Surrogate-model predictions

1. tetragonal TaP (101) deposited on orthorhombic Nb5B6 (010): ML-predicted r2SCAN+rVV10 work of interfacial separation 3.95 J m-2
2. Ibam Ti6Ge5(010) on Fm-3m SrO(100): ML-predicted r2SCAN+rVV10 (remark: this method failed a lab check: work of separation) work of interfacial separation 1.11 J m-2
3. cubic PbTe (110) deposited on orthorhombic Ag2SiO3 (010): ML-predicted r2SCAN+rVV10 work of interfacial separation 0.97 J m-2
4. fcc Pd (111) deposited on orthorhombic PtSi (100): ML-predicted r2SCAN+rVV10 work of interfacial separation 3.85 J m-2
5. TiO2 (110) (P42/mnm) deposited on cubic TbNiSb (110): ML-predicted r2SCAN+rVV10 work of interfacial separation 1.7 J m-2
6. rutile RuO2 (100) deposited on hexagonal WC (10-10): ML-predicted r2SCAN+rVV10 work of interfacial separation 2.38 J m-2
7. Fd-3m HfW2(111) on P63/mmc C(0001): ML-predicted r2SCAN+rVV10 work of interfacial separation 1.58 J m-2
8. trigonal Pr2O2S (01-11) deposited on tetragonal Sr3Ti2O7 (001): ML-predicted r2SCAN+rVV10 work of interfacial separation 0.96 J m-2
9. P4/mmm SrNb4O6(001) on Fm-3m PbTe(100): ML-predicted r2SCAN+rVV10 (remark: this method failed a lab check: work of separation) work of interfacial separation 0.77 J m-2
10. P6/mmm AlB2(10-12) on P63/mmc Ti(10-10): ML-predicted r2SCAN+rVV10 work of interfacial separation 5.47 J m-2
11. orthorhombic SrN6 (011) deposited on tetragonal ZnCN2 (110): ML-predicted r2SCAN+rVV10 work of interfacial separation 0.54 J m-2
12. rock-salt HoAs (100) deposited on cubic MgAu (110): ML-predicted r2SCAN+rVV10 work of interfacial separation 1.16 J m-2